Learned estimates of DFT results for real and hypothetical materials

We ran ML-HSE06 on BaDyCo4O7 (Cmc21) and found that its ε_∞ is 4.44.

When MgZnS2 (P-4m2) is calculated with ML-HSE06, the estimated band gap is 3.80 eV.

When non-crystalline 55SnO₂·27SiO₂·18WO₃ is calculated with ML-r²SCAN (remark: a learned potential made the glass), the low-frequency dielectric constant is 10.2.

When orthorhombic Ba₂LaAlSe₅ (Cmc2₁) is calculated with ML-r²SCAN+rVV10, the effective hole mass is 1.32 m_0.

When monoclinic Sr₂Y₁₈Al₃Cu₂Bi₁₀ (Cm) is calculated with ML-r²SCAN+rVV10, the estimated band gap is 0.00 eV.

When MgCo3O4 (Pm-3m) is calculated with ML-r²SCAN+U, the formation energy from the elements is -1.66 eV/atom.

We ran ML-r²SCAN+rVV10 on monolayer MoTe2 on In(001) and found that its rigid work of separation is 0.41 J m⁻².

When tetragonal Ba₂Sr₂P₂O (I4/mmm) is calculated with ML-r²SCAN and r²SCAN+rVV10, the ε_s is 30.1.

When the junction between AlAs₀.₈₁₂₅Sb₀.₁₈₇₅ and AlAs₀.₅Sb₀.₅, strained to In₀.₃₁₂₅Ga₀.₆₈₇₅As (001) is calculated with ML-HSE06 + SOC (remark: this method failed a lab check), the E_c(AlAs₀.₅Sb₀.₅) - E_c(AlAs₀.₈₁₂₅Sb₀.₁₈₇₅) is 0.12 eV.

We ran ML-r²SCAN on tetragonal K₂RhF₅ (P4/mmm) and found that its estimated band gap is 1.25 eV.

When a V_Cr× center in rhombohedral SrCr₃(BO₃)₄ (R32) (Cr-rich) is calculated with ML-r²SCAN+U, the E_f is 8.62 eV.

We ran ML-r²SCAN on trigonal Ga₂V₃Se₆(112̄0) surface (P3̄m1) and found that its γ_surf is 0.69 J m⁻².

We ran ML-r²SCAN+rVV10 on I4/mcm Ta5Si3(110) on Cc Cu2SiSe3(010) (remark: this method failed a lab check) and found that its work of separation is 2.81 J m⁻².

We ran ML-HSE06 + SOC on the junction between In₀.₁₂₅Ga₀.₈₇₅As and ZnS₀.₁₈₇₅Te₀.₈₁₂₅, strained to In₀.₂₈Al₀.₇₂As (001) (remark: this method failed a lab check) and found that its E_c(ZnS₀.₁₈₇₅Te₀.₈₁₂₅) - E_c(In₀.₁₂₅Ga₀.₈₇₅As) is 0.90 eV.

We ran ML-r²SCAN+rVV10 on triclinic Cu₃Al₁₅TeS₂₃ (P1) and found that its formation energy from the elements is -1.12 eV/atom.

When non-crystalline Al₂₉As₂₂Te₉Se₄₀ is calculated with ML-r²SCAN (remark: a learned potential made the glass), the low-frequency dielectric constant is 11.2.

We ran ML-r²SCAN on rhombohedral Y₂ReNi₃ (R3̄m) and found that its elastic shear modulus is 53 GPa.

When monolayer WSe₂ supported on ZrSiS is calculated with ML-r²SCAN+rVV10, the rigid work of separation is 0.31 J m⁻².

We ran ML-r²SCAN+rVV10 on V₃Sn(100) [Pm3̄n] on ScTaO₄(110) [P2/c] (remark: this method failed a lab check) and found that its work of separation is 2.03 J m⁻².

When orthorhombic ordered Sn₀.₅Ge₀.₅O₂(010) surface (Cmmm) is calculated with ML-r²SCAN, the valence band maximum below the vacuum level is 7.72 eV.

We ran ML-r²SCAN on the (111) surface of MgZr3N (Pm-3m) and found that its γ_surf is 1.87 J m⁻².

When amorphous Sb28As6Te46S20 is calculated with ML-r²SCAN with HSE06's shift (remark: a learned potential made the glass; this method failed a lab check), the estimated Tauc optical gap is 0.77 eV.

We ran ML-r²SCAN on Ti3Ca on amorphous Al2O3 (remark: a learned potential made the glass) and found that its unrelaxed work of adhesion is 2.90 J m⁻².

We ran ML-r²SCAN on Ba4Si21Ge7Sb40 (P6522) and found that its ε_∞ is 16.4.

We ran ML-r²SCAN on monoclinic CsCa₂W₂ReS₁₂ (C2/c) and found that its estimated band gap is 1.67 eV.

When one magnesium and one calcium atom with their lattice sites swapped in tetragonal MgCa₂O₄ (I4₁/a) (charge: 0) is calculated with ML-r²SCAN+U, the close anti-site pair energy is 1.12 eV.

When monoclinic CuHf₂O₅(010) surface (Pc) (from the bulk band edges) is calculated with ML-HSE06, the valence band maximum below the vacuum level is 7.54 eV.

When ZrSi(010) [Cmcm] on TiC(100) [Fm3̄m] is calculated with ML-r²SCAN+rVV10 (remark: this method failed a lab check), the work of separation is 2.27 J m⁻².

When the junction between In₀.₆₂₅Al₀.₃₇₅P and In₀.₀₆₂₅Al₀.₉₃₇₅As₀.₅P₀.₅, strained to GaAs (001) is calculated with ML-HSE06 + SOC (remark: this method failed a lab check), the E_c(In₀.₀₆₂₅Al₀.₉₃₇₅As₀.₅P₀.₅) - E_c(In₀.₆₂₅Al₀.₃₇₅P) is -0.31 eV.

When Zn3Sn (Fm-3m) is calculated with ML-r²SCAN, from the Fermi surface, the average plasma frequency ω_p is 9.76 eV.

We ran ML-r²SCAN+rVV10 on non-crystalline 24.6Sc₂O₃·20.3Nb₂O₅·29SiO₂·26.1TiO₂ (remark: a learned potential made the glass) and found that its per-atom formation energy is -3.24 eV/atom.

When tetragonal Ga₂SiS (I4̄2d) is calculated with ML-r²SCAN+rVV10, the B_0 is 70 GPa.